Within ML-r²SCAN, Fe1 Pt1 Ru1 Ti2 W1 [I4/mmm] is found to have a G of 91 GPa.
Within ML-HSE, the (11-20) surface of Mg5Te3Se2 [P3m1] (from the bulk band edges) is found to have an ionisation energy of 6.00 eV.
Within ML-r²SCAN, Al8 Ca1 La3 [R3m] is found to have an intraband plasma frequency of 3.27 eV.
PbNdO [P4/nmm] was studied in ML-r²SCAN (remark: 4f levels left out), where its predicted energy gap equals 0.00 eV.
The (001) surface of Li2Sn2O3 [C2] was studied in ML-r²SCAN+U+rVV10, where its ionisation energy equals 4.70 eV.
Within ML-r²SCAN+rVV10, ZnO (0001)A (P6_3mc) covered by Cr2AlC (0001) (P6_3/mmc) (remark: this method failed a lab check) is found to have a work of separation of 3.42 J/m^2.
Cd1 Cu2 S4 Si1 [P-1] was studied in ML-r²SCAN+rVV10, where its mh equals 1.35 m_e.
Within ML-r²SCAN+rVV10, two-layer CuCl(OH) (remark: this method failed a lab check) is found to have a work of separation of 0.449 J/m^2.
An arsenic atom occupying a selenium lattice site (As(Se)) in ordered CdTe0.5Se0.5 [I-42d] was studied in ML-r²SCAN+rVV10 with HSE06 band edges (remark: further charges may be stable), where its charge-state transition level (0/-) referenced to the VBM equals 0.41 eV.
Within ML-HSE, a-GaAsTe (atomic ratio Ga:As:Te = 29:12:59) (remark: a learned potential made the glass) is found to have a predicted band gap Eg excluding band-tail states of 1.53 eV.
Within ML-GGA-PBEsol, Mg1 P2 Sc2 [Pm] is found to have an intrinsic resistivity at 300 K of 41.1 μΩ cm.
Ta4Nb4CoScSi2 [P4] was studied in ML-r²SCAN, where its heat of formation equals -0.35 eV per atom.
Au2 Ga4 Mg3 [C2/m] was studied in ML-r²SCAN, where its G equals 25.6 GPa.
a BaSn0.5Ge0.5O3/NaSbO3 heterostructure, coherently strained to (001)-oriented LSAT was studied in an ML model of a dielectric-dependent hybrid + spin-orbit coupling (remark: this method failed a lab check), where its conduction band offset (NaSbO3 relative to BaSn0.5Ge0.5O3) equals 0.58 eV.
Within ML-r²SCAN with HSE06's shift, a-Mg–Ca–Ti–Si–O (19 at.% Mg, 13.7 at.% Ca, 7.1 at.% Ti, 4.4 at.% Si and 55.8 at.% O) (remark: a learned potential made the glass; this method failed a lab check) is found to have a predicted optical gap E_opt from Tauc extrapolation of 4.74 eV.
MgTe (10-10) (P6_3mc) covered by Hf3Si2 (100) (P4/mbm), coincidence cell 3 was studied in ML-r²SCAN+rVV10 (remark: this method failed a lab check), where its work of separation equals 1.50 J/m^2.